Estimated by a model fitted to DFT

ML-estimated DFT-HSE06 gives Ag on Hf's site next to O on Hf's site in monoclinic HfO2 in P21/c (remark: shallow levels aren't counted) a transition level below conduction band (0/-1) of 4.24 eV.